Learned estimates of DFT results for real and hypothetical materials (not calculations)

With ML-r2SCAN+U, we obtain for TiCoSb2O8 (space group Immm) a G of 101 GPa. Calculations on Fe8NbO32P7 (space group P1) with ML-r2SCAN+U yield a G of 11 GPa. Calculations on NbGaZn2Ag4S8 (space group P-42m) with ML-r2SCAN yield a G of 16 GPa. Calculations on Ga2PdIrSr (space group P4/nmm) with ML-r2SCAN yield a G of 28 GPa.